Within ML-r²SCAN+U, Ag2CoCuF6 in P-1 is found to have an elastic constant (C12) of 67 GPa.
Within ML-r2SCAN, DyCoC in P42/mmc is found to have an elastic constant (C12) of 45 GPa.